Estimated by a model fitted to DFT

[estimated HSE06] ordered Hf0.5Zr0.5O2 (Pc), defect pair of a substitutional Sr impurity at the Zr site and a substitutional Cu impurity at the Zr site (SrZr–CuZr), an ordered alloy (remark: shallow levels aren't counted): transition level below conduction band (-2/-3) = 3.85 eV
[ML-predicted HSE06] zinc-blende ZnSe (F-43m), P on Se's site next to S on Se's site (remark: shallow levels aren't counted): transition level below conduction band (+1/-1) = 2.1 eV
[estimated HSE06] beta-Si3N4 (P63/m), interstitial Fe next to interstitial H (remark: shallow levels aren't counted): transition level below conduction band (+2/+1) = 3.99 eV
[surrogate HSE06] 3C-SiC, defect pair of H at an interstitial site and a substitutional Be impurity at the Si site (H_i–Be_Si) (remark: shallow levels aren't counted): transition level below conduction band (0/-1) = 1.78 eV
[surrogate HSE06] hafnium oxide (HfO2) (Pca2_1), defect pair of a substitutional F impurity at the O site and a substitutional Br impurity at the O site (FO–BrO) (remark: shallow levels aren't counted): transition level below conduction band (+2/0) = 1.06 eV
[surrogate HSE06] C (Fd-3m), defect pair of a substitutional Ti impurity and a substitutional Au impurity (TiC–AuC) (remark: shallow levels aren't counted): transition level below conduction band (+2/+1) = 5.21 eV
[estimated HSE06] cubic InP (F-43m), defect pair of a substitutional Sr impurity at the In site and a substitutional Nb impurity at the In site (SrIn–NbIn) (remark: shallow levels aren't counted): transition level below conduction band (+1/0) = 0.28 eV
[surrogate HSE06] h-BN (P63/mmc), Al on B's site next to interstitial vanadium (V, which isn't a vacancy) (remark: shallow levels aren't counted): transition level below conduction band (+2/+1) = 3.73 eV
[ML-estimated HSE06] low quartz (SiO2), defect pair of Li at an interstitial site and a substitutional Be impurity at the Si site (Li_i–Be_Si) (remark: shallow levels aren't counted): transition level below conduction band (0/-1) = 6.02 eV
[ML-predicted HSE06] theta-Al2O3, defect pair of C at an interstitial site and a substitutional Sr impurity at the Al site (C_i–Sr_Al) (remark: shallow levels aren't counted): transition level below conduction band (-1/-2) = 1.22 eV
[surrogate HSE06] indium gallium zinc oxide (InGaZnO4) (P2/m), defect pair of an O antisite on the In site and a substitutional Mg impurity at the Ga site (OIn–MgGa), an ordered alloy (remark: shallow levels aren't counted): transition level below conduction band (-1/-2) = 0.34 eV
[ML-HSE06] β-Ga2O3 (C2/m), defect pair of a substitutional Mo impurity at the Ga site and a substitutional Mo impurity at the Ga site (MoGa–MoGa) (remark: shallow levels aren't counted): transition level below conduction band (+1/0) = 1.11 eV
[ML-predicted HSE06] bixbyite In2O3, defect pair of Na at an interstitial site and a substitutional Be impurity at the In site (Na_i–Be_In) (remark: shallow levels aren't counted): transition level below conduction band (+1/0) = 1.83 eV
[ML-predicted HSE06] zinc-blende GaP (F-43m), Te on P's site next to interstitial Li (remark: shallow levels aren't counted): transition level below conduction band (+2/0) = 0.08 eV
[ML-estimated HSE06] 2H-WS2 (P6_3/mmc), defect pair of a substitutional N impurity at the S site and a substitutional Ga impurity at the W site (NS–GaW) (remark: shallow levels aren't counted): transition level below conduction band (-2/-3) = 0.43 eV
[ML-predicted HSE06] diamond-cubic Ge (Fd-3m), defect pair of C at an interstitial site and a substitutional P impurity (C_i–P_Ge) (remark: shallow levels aren't counted): transition level below conduction band (0/-1) = 0.12 eV
[estimated HSE06] wurtzite GaN (P6_3mc), defect pair of a vacancy on the Ga sublattice and a substitutional Hf impurity at the Ga site (VGa–HfGa) (remark: shallow levels aren't counted): transition level below conduction band (+1/0) = 2.41 eV